formula & method & remark & Schottky barrier height for electrons [eV] \\
\hline
monolayer BiOI on RuAl(110) & ML-r²SCAN+rVV10 with HSE06 band edges & this method failed a lab check & -0.47 \\